ML estimates

We ran ML-r2SCAN on WAl2 (space group I4/mmm, No. 139) and found that its average linear thermal expansion coefficient at room temperature is 7.4 ppm/°C.

We ran ML-r2SCANh on Ga5Al5Sb8P2 (space group R32, No. 155) and found that its predicted bandgap energy is 1.51 eV.

When crystalline Pt3HfC4 on a-HfO2, with 4.5 interfacial O atoms per nm² is calculated with ML-r2SCAN (remark: a learned potential made the glass), the unrelaxed W_sep is 3.29 J/m².

When GdSi deposited on 6H-SiC (0001) is calculated with ML-r2SCAN, the interfacial energy is 1.95 J/m².